Formula, Symmetry, System, Functional, Remark, Result
monoclinic K2TiOS2, #14, -, ML-r2SCAN+rVV10, -, formation energy -2.01 eV per atom
orthorhombic Ta2Ni6B6Mo3Pd2W (001) surface, #59, -, ML-r2SCAN, -, surface energy 2.17 J/m²
Li2CO3(001)–TiAl(101) interface, -, -, ML-r2SCAN+rVV10, this method failed a lab check, work of separation 0.47 J/m²
monoclinic Ti3MnCr2N6, #13, -, ML-r2SCAN, -, estimated band gap 0.00 eV
"a-SiMgON (29.4 at.% Si, 7.3 at.% Mg, 57.6 at.% O and 5.7 at.% N)", -, -, ML-r2SCAN, a learned potential made the glass, formation energy -2.71 eV/atom
monoclinic BiNbO4, #15, "Nb_Bi + Bi_Nb antisite pair, charge: 0", ML-r2SCAN, -, energy to exchange two nearby atoms 2.61 eV
Mg2InGa4, I4/mmm, -, ML-r2SCAN, -, shear modulus 23.1 GPa
trigonal Hf3Zr9Fe4Se4, #164, -, ML-PBEsol, -, resistivity at 300 K 119 μΩ cm